Estimates, from a fitted model

# ML-estimated electron work function [electron-volts]; ML-estimated incompressibility [GPa]
Fe₃Gd₂ = 3.09, 75
Yb₀.₇₉Gd₀.₂₁B₅.₈₇ = 3.57, 157
La₀.₄Sr₂.₆Mn₂O₇ = 4.44, 134
KBi₀.₃₂In₀.₆₈Te₂ = 4.54, 19.6
BrHoSe = 4.89, 26.2
AlNa = 2.96, 32.5
BiSSe = 4.84, 35.9
F₄Ta = 5.03, 43.6